Machine-learning estimates for known or invented materials.

We ran an ML model of a dielectric-dependent hybrid with spin–orbit coupling on LaScO3/LaAl0.5Sc0.5O3 on PbHf0.25Ti0.75O3(001) (remark: this method failed a lab check) and found that its conduction band offset E_c(LaAl₀.₅Sc₀.₅O₃) − E_c(LaScO₃) is 0.1 eV.
When β-Al1.5In0.5O3/β-AlGaO3 on β-Al0.25Ga1.75O3(010) is calculated with an ML model of a dielectric-dependent hybrid with spin–orbit coupling (remark: this method failed a lab check), the conduction band offset E_c(β-AlGaO₃) − E_c(β-Al₁.₅In₀.₅O₃) is 0.3 eV.
When the junction between BaTiO₃ and Ba₀.₅Sr₀.₅Zr₀.₂₅Ti₀.₇₅O₃ grown on PrScO₃(001) is calculated with an ML model of a dielectric-dependent hybrid with spin–orbit coupling (remark: this method failed a lab check), the conduction band offset E_c(Ba₀.₅Sr₀.₅Zr₀.₂₅Ti₀.₇₅O₃) − E_c(BaTiO₃) is 0.1 eV.
When the junction between β-(InₓGa₁₋ₓ)₂O₃ (x = 0.25) and β-Al₀.₂₅In₀.₂₅Ga₁.₅O₃ grown on β-Al₁.₂₅In₀.₅Ga₀.₂₅O₃(−201) is calculated with an ML model of a dielectric-dependent hybrid with spin–orbit coupling (remark: this method failed a lab check), the conduction band offset E_c(β-Al₀.₂₅In₀.₂₅Ga₁.₅O₃) − E_c(β-In₀.₅Ga₁.₅O₃) is 0.2 eV.
When the junction between La₀.₅Y₀.₅Al₀.₅In₀.₅O₃ and SrSnO₃ grown on KTaO₃(001) is calculated with an ML model of a dielectric-dependent hybrid with spin–orbit coupling (remark: this method failed a lab check), the conduction band offset E_c(SrSnO₃) − E_c(La₀.₅Y₀.₅Al₀.₅In₀.₅O₃) is -2.3 eV.
We ran an ML model of a dielectric-dependent hybrid with spin–orbit coupling on NaSbO3/PbHfO3 on LaScO3(001) (remark: this method failed a lab check) and found that its conduction band offset E_c(PbHfO₃) − E_c(NaSbO₃) is 2.0 eV.
When the junction between β-AlₓIn₁₋ₓGaO₃ (x = 0.75) and β-(AlₓIn₁₋ₓ)₂O₃ (x = 0.75) grown on β-In₀.₂₅Ga₁.₇₅O₃(001) is calculated with an ML model of a dielectric-dependent hybrid with spin–orbit coupling (remark: this method failed a lab check), the conduction band offset E_c(β-Al₁.₅In₀.₅O₃) − E_c(β-Al₀.₇₅In₀.₂₅GaO₃) is 0.4 eV.
We ran an ML model of a dielectric-dependent hybrid with spin–orbit coupling on PbZrO3/Ba0.5Pb0.5Zr0.75Hf0.25O3 on Ba0.5Sr0.5TiO3(001) (remark: this method failed a lab check) and found that its conduction band offset E_c(Ba₀.₅Pb₀.₅Zr₀.₇₅Hf₀.₂₅O₃) − E_c(PbZrO₃) is 0.5 eV.